Formula, Space group, Method, Electron effective mass me* along the c direction [m0]
CrKLiO4, "C2, #5", ML-r²SCAN, 9.5